P4O7Te (space group P-1, No. 2)
functional: ML-r2SCAN+D4
estimated band gap: 3.11 eV